Rough figures, taken from calculations and perturbed at random

According to approximate HSE06, an indium–silicon defect pair (In_Hf–Si_Hf) in monoclinic HfO₂ has an acceptor level (0/−) below Ec of 4.19 eV.

According to approximate HSE06, a hydrogen–hydrogen defect pair (Hᵢ–Hᵢ) in wurtzite BeO has a binding energy (positive if bound) for (Hᵢ-Hᵢ)•• from Hᵢ• + Hᵢ• of -0.49 eV.

At the approximate HSE06 level, an aluminum–boron defect pair (Al_Si–B_Si) in orthorhombic N2 O1 Si2 (Cmc2₁) shows a double acceptor level (−/2−) above Ev of 1.59 eV.

According to approximate HSE06, a nitrogen–nitrogen defect pair (N_P–N_P) in In1 P1 has a binding energy (positive if bound) for EF at the CBM of -0.07 eV.

According to approximate HSE06, a nitrogen–tantalum defect pair (N_O–Ta_Hf) in monoclinic ordered Hf₀.₅Zr₀.₅O₂ (Pc) (long-range-ordered alloy) has a binding energy (positive if bound) for (N_O-Ta_Hf)× from N_O′ + Ta_Hf• of 0.66 eV.

At the approximate HSE06 level, an indium–indium defect pair (In_Ga–In_Ga) in As1 Ga1 shows a binding energy (positive if bound) for neutral defects of -0.62 eV.

According to approximate HSE06, a zinc–hydrogen defect pair (Zn_Al–Hᵢ) in α-Al₂O₃ has a binding energy (positive if bound) for EF at midgap of 0.78 eV.

According to approximate HSE06, an aluminum–aluminum defect pair (Al_Si–Al_Si) in zircon-type HfSiO₄ has a binding energy (positive if bound) for neutral defects of 0.89 eV.

According to approximate HSE06, a vanadium-for-silicon substitution complexed with a hydrogen interstitial in 4H-SiC has a binding energy (positive if bound) for EF at the VBM of 0.33 eV.

At the approximate HSE06 level, an indium–sulfur defect pair (In_Ga–S_O) in beta-Ga₂O₃ (C2/m) shows a binding energy (positive if bound) for (In_Ga-S_O)•• from In_Ga× + S_O•• of 0.29 eV.

At the approximate HSE06 level, a magnesium–phosphorus defect pair (Mg_C–P_C) in diamond (C) shows a binding energy (positive if bound) for EF at the VBM of -0.2 eV.

According to approximate HSE06, an indium–oxygen divacancy (V_In–V_O) in bixbyite In₂O₃ (Ia3̄) has a binding energy (positive if bound) for (V_In-V_O)′ from V_In′′′ + V_O•• of 3.26 eV.

At the approximate HSE06 level, C on N's site next to C on N's site in wurtzite GaN (P63mc) (remark: C_N–C_N(+4) may not be converged; the host may rearrange around C_N–C_N(+4); the host may rearrange around C_N(+3)) shows a binding energy (positive if bound) for (C_N-C_N)•••• from C_N• + C_N••• of 3.2 eV.

At the approximate HSE06 level, Be on Al's site next to C on N's site in wurtzite AlN (P63mc) (remark: Be_Al–C_N(+4) may not be converged; C_N(+4) may not be converged) shows a binding energy (positive if bound) for (Be_Al-C_N)•••• from Be_Al× + C_N•••• of 3.77 eV.

According to approximate HSE06, Ga on Ge's site next to N on Ge's site in diamond-cubic Ge (Fd-3m) has a binding energy (positive if bound) for (Ga_Ge-N_Ge)′′ from Ga_Ge′ + N_Ge′ of 0.25 eV.

According to approximate HSE06, an aluminum–vacancy defect pair (Al_Mg–V_Mg) in Mg1 O1 has a binding energy (positive if bound) for neutral defects of 6.04 eV.

At the approximate HSE06 level, Te on P's site next to Te on P's site in zinc-blende GaP (F-43m) (remark: the host may rearrange around Te_P–Te_P(0)) shows a transition level (2+/0) below Ec of 0.77 eV.

At the approximate r2SCAN level, diffusion of interstitial chromium in zircon-type ZrSiO₄ (I4₁/amd) (q = +3, unpaired electrons: 3) shows an Em along [0 0 1] of 1.44 eV.

According to approximate HSE06, an indium–hydrogen defect pair (In_Zn–Hᵢ) in O1 Zn1 has a binding energy (positive if bound) for (In_Zn-Hᵢ)•• from In_Zn• + Hᵢ• of -0.52 eV.

At the approximate HSE06 level, a gallium–hydrogen defect pair (Ga_Ti–Hᵢ) in rutile TiO₂ (remark: sensitive to the host's soft mode) shows an acceptor level (0/−) above Ev of 2.99 eV.

According to approximate HSE06, Ge on Si's site next to In on Si's site in diamond cubic Si (Fd-3m) (remark: Ge_Si–In_Si(0) may not be converged) has a binding energy (positive if bound) for EF at the VBM of 0.15 eV.

According to approximate HSE06, a carbon–nitrogen defect pair (C_O–N_O) in monoclinic ZrO₂ (P2₁/c) (remark: a level of C_O–N_O may be missing) has a binding energy (positive if bound) for EF at midgap of 2.84 eV.

At the approximate HSE06 level, a nitrogen–nitrogen defect pair (N_B–N_B) in h-BN (P6₃/mmc) (remark: the host may rearrange around N_B–N_B(-1); the host may rearrange around N_B(-1)) shows a binding energy (positive if bound) for (N_B-N_B)′ from N_B′ + N_B× of 0.64 eV.

At the approximate HSE06 level, diffusion of interstitial hydrogen in Se1 Zn1 (q = -1) shows a ΔEm for 3D migration of 0.52 eV.